Estimates from a network trained on simulations for materials that may not exist

amorphous Fe67B28O5 by ML-r²SCAN (remark: a learned potential made the glass; the modulus is about 15% above a fully relaxed glass's) => modulus of elasticity 192 GPa
amorphous Si71Hf22Ir7 oxide by ML-r²SCAN+rVV10 (remark: a learned potential made the glass) => modulus of elasticity 72 GPa
a-Ti27.5Ba5.7B2.5O64.3 by ML-r²SCAN+rVV10 (remark: a learned potential made the glass) => modulus of elasticity 94 GPa
amorphous Mg oxynitride with 17% N by ML-r²SCAN+rVV10 (remark: a learned potential made the glass) => modulus of elasticity 118 GPa
amorphous Sb53Al31Zn8Ga8 oxide by ML-r²SCAN+rVV10 (remark: a learned potential made the glass) => modulus of elasticity 112 GPa
amorphous Al42Ca30Si28 oxide by ML-r²SCAN+rVV10 (remark: a learned potential made the glass) => modulus of elasticity 87 GPa
a-Zn32.6Si5.4Sn4In2.7O55.4 by ML-r²SCAN+rVV10 (remark: a learned potential made the glass) => modulus of elasticity 96 GPa
amorphous silver-tantalum-selenium (34 at.% Ag, 10 at.% Ta and 56 at.% Se) by ML-r²SCAN+rVV10 (remark: a learned potential made the glass) => modulus of elasticity 34.4 GPa
amorphous As12Se47S35Te6 by ML-r²SCAN+rVV10 (remark: a learned potential made the glass) => modulus of elasticity 11.9 GPa
a-Y34.4Te4.7O60.9 by ML-r²SCAN+rVV10 (remark: a learned potential made the glass) => modulus of elasticity 102 GPa
amorphous Ti38Fe35Ta27 oxide by ML-r²SCAN+rVV10 (remark: a learned potential made the glass) => modulus of elasticity 101 GPa
a-Hf26.5Si5.4Mg2O66 by ML-r²SCAN+rVV10 (remark: a learned potential made the glass) => modulus of elasticity 135 GPa
a-Zr28.6Ba7.1O64.3 by ML-r²SCAN+rVV10 (remark: a learned potential made the glass) => modulus of elasticity 104 GPa
a-Si31.6Bi2O66.3 by ML-r²SCAN+rVV10 (remark: a learned potential made the glass) => modulus of elasticity 63 GPa
a-Si22Ta15.3O23.8N38.9 by ML-r²SCAN+rVV10 (remark: a learned potential made the glass) => modulus of elasticity 152 GPa
amorphous Sb85Ta15 oxide by ML-r²SCAN+rVV10 (remark: a learned potential made the glass) => modulus of elasticity 79 GPa
titanium-germanium-arsenic metallic glass (86 at.% Ti, 7 at.% Ge and 7 at.% As) by ML-r²SCAN+rVV10 (remark: a learned potential made the glass) => modulus of elasticity 110 GPa
a-Ti13.4Si9.6Nb8.9O68.2 by ML-r²SCAN+rVV10 (remark: a learned potential made the glass) => modulus of elasticity 78 GPa
a-BCN:H (50 at.% B, 8 at.% C, 30 at.% N and 12 at.% H, ρ = 1.921 g/cm³) by ML-r²SCAN+rVV10 (remark: a learned potential made the glass) => modulus of elasticity 152 GPa
amorphous germanium-tellurium-selenium (46 at.% Ge, 38 at.% Te and 16 at.% Se) by ML-r²SCAN+rVV10 (remark: a learned potential made the glass) => modulus of elasticity 27.3 GPa
a-Al39Mg1.2O59.8 by ML-r²SCAN+rVV10 (remark: a learned potential made the glass) => modulus of elasticity 162 GPa
a-Hf16.9Zr14.1Ti4.2O53.1N11.7 by ML-r²SCAN+rVV10 (remark: a learned potential made the glass) => modulus of elasticity 150 GPa
a-Hf19.2Ga17O63.8 by ML-r²SCAN+rVV10 (remark: a learned potential made the glass) => modulus of elasticity 131 GPa
amorphous Si71Y29 oxynitride with 65% N by ML-r²SCAN+rVV10 (remark: a learned potential made the glass) => modulus of elasticity 155 GPa